These calculated values have been blurred a little, so none is exact

* 4H-SiC, Sc replacing a Si atom next to a C atom at an interstitial site: approximate HSE06 thermodynamic -1/-2 level above the valence band 1.83 eV